| Compound | Theory | Remark | Estimated gap without tail states [eV] |
|---|---|---|---|
| SiAsTeSe glass (atomic ratio Si:As:Te:Se = 6:15:54:25) | ML-HSE06 hybrid DFT | a learned potential made the glass | 1.51 |